Values estimated by a neural network for possibly hypothetical materials:

compound  space group  case  theory  remark  result
BaMgMoF7  P21/c  -  ML-r²SCAN+U  -  E_f -3.56 eV per atom
Sr2SnO(VO4)2  C2/c  -  ML-DFT-r2SCAN  -  mh 5.7 m_e
β-Ga2O3/β-Al0.75In0.5Ga0.75O3 heterostructure, (010) orientation, at the in-plane lattice constant of β-Al0.25In0.25Ga1.5O3  -  -  an ML model of a dielectric-dependent hybrid with spin–orbit coupling  this method failed a lab check  band offset CBM(β-Al0.75In0.5Ga0.75O3) − CBM(β-Ga2O3) 0.02 eV
Li7Be3AlSi4C6  C222  Cr on Li's site  ML-r²SCAN with HSE06 band edges  further charges may be stable  (+/0) defect level above the top of the valence band 0.89 eV
Li3Ir2H9  P63/mmc  vanadium-on-lithium substitution  ML-r²SCAN with HSE06 band edges  further charges may be stable  (0/-) defect level above the top of the valence band 3.30 eV
PbF2(111) [Fm-3m]/Ta3N5(001) [Cmcm] interface  -  -  ML-r²SCAN+rVV10 with HSE06 band edges  -  band offset VBM(PbF2) − VBM(Ta3N5) -2.25 eV
Bi6SeO12  R-3  point defect Ga_{Bi}  ML-r²SCAN with HSE06 band edges  further charges may be stable  (0/-) defect level above the top of the valence band 2.46 eV
GeNd2Os3Si9  Fmm2  neutral Ge vacancy, Ge-rich  ML-DFT-r2SCAN  -  defect formation energy 1.73 eV
alpha-tungsten  -  dilute Te dopant  ML-DFT-r2SCAN  -  dissolution energy from the elemental solute 3.34 eV
La4Co3CrO12  P-1  -  ML-r²SCAN+U  -  mh 2.50 m_e
NaGaCl4  P212121  (001) surface  ML-r²SCAN+rVV10  -  ionisation energy 8.21 eV
CuNiGeO4  Imma  -  ML-r²SCAN+U  -  elastic shear modulus 76 GPa
Mn3In3TiSbO12  P1  -  ML-DFT-HSE06  -  predicted band-gap energy 2.10 eV
Sc13Be3Mo2WN21  P2/c  -  ML-DFT-HSE06  -  total (electronic + ionic) dielectric constant 54.1
In0.25Al0.6875Ga0.0625N/GaN heterostructure, (0001) orientation, at the in-plane lattice constant of AlN  -  -  ML-HSE06 with spin–orbit coupling  this method failed a lab check  band offset VBM(In0.25Al0.6875Ga0.0625N) − VBM(GaN) -0.14 eV
CsClF2  R-3m  point defect Cs_{i}  ML-DFT-HSE06  further charges may be stable  (+/0) defect level above the top of the valence band 4.05 eV
Be4BPS4  R3m  Tc on B's site, in the growth that favours it most  ML-r²SCAN+rVV10 with HSE06 band edges  further charges may be stable  formation energy with the Fermi level at midgap 2.55 eV
In0.0625Ga0.9375P/Al0.875Ga0.125As0.0625P0.9375 on GaAs(001)  -  -  ML-HSE06 with spin–orbit coupling  this method failed a lab check  band offset VBM(In0.0625Ga0.9375P) − VBM(Al0.875Ga0.125As0.0625P0.9375) 0.49 eV
YH33C27N2O5  P21  -  ML-DFT-r2SCAN  without LO-TO splitting  highest Γ-point phonon frequency 3335 cm-1
BiVO4  P21/m  N on O's site, in the growth that favours it most  ML-r²SCAN with HSE06 band edges  further charges may be stable  formation energy with the Fermi level at midgap 3.00 eV
non-crystalline La37.4Ca3.3O59.3  -  -  ML-r²SCAN+rVV10  a learned potential made the glass  formation energy -3.60 eV per atom
bilayer of V2Te  -  -  ML-r²SCAN+rVV10  this method failed a lab check  work of adhesion (Wad) 0.424 J/m2
non-crystalline InTeS (atomic ratio In:Te:S = 18:14:68)  -  -  ML-r²SCAN+rVV10  a learned potential made the glass  Young's modulus 23.1 GPa
non-crystalline Si30.9Mg7.2Y2O36N24  -  -  ML-DFT-HSE06  a learned potential made the glass  predicted energy gap including band tails 4.40 eV